Rough figures, taken from calculations and perturbed at random

When a zirconium atom occupying an yttrium lattice site neighboring the oxygen vacancy (Zr_Y–V_O) in cubic yttrium oxide is calculated with approximate HSE06, the (+3/+2) defect level below the bottom of the conduction band is 3.09 eV. When a silver atom occupying a zinc lattice site neighboring a tin atom occupying a zinc lattice site (Ag_Zn–Sn_Zn) in B4 zinc oxide is calculated with approximate HSE06, the (+2/+1) defect level below the bottom of the conduction band is 2.27 eV. When an aluminum atom occupying a hafnium lattice site neighboring a titanium atom occupying a hafnium lattice site (Al_Hf–Ti_Hf) in o-hafnium oxide (Pca21) is calculated with approximate HSE06 (remark: the host may rearrange around Al_Hf–Ti_Hf(+1)), the (+1/0) defect level below the bottom of the conduction band is 5.36 eV. When a fluorine atom occupying an oxygen lattice site neighboring a fluorine atom occupying an oxygen lattice site (F_O–F_O) in theta-alumina is calculated with approximate HSE06, the (0/−1) defect level below the bottom of the conduction band is 0.43 eV. When N on O's site in MgO (Fm-3m) is calculated with approximate HSE06 (remark: N_O(+4) may not be converged), the (+4/+3) defect level below the bottom of the conduction band is 6.59 eV. When a magnesium atom occupying a gallium lattice site neighboring a zinc atom occupying a gallium lattice site (Mg_Ga–Zn_Ga) in wurtzite gallium nitride is calculated with approximate HSE06, the (−1/−2) defect level below the bottom of the conduction band is 2.2 eV. When a tungsten atom occupying a hafnium lattice site neighboring the zirconium vacancy (W_Hf–V_Zr) in HZO (HfZrO4) (Pc) (compositionally ordered alloy) is calculated with approximate HSE06 (remark: a level of W_Hf–v_Zr may be missing), the (0/−2) defect level below the bottom of the conduction band is 3.71 eV.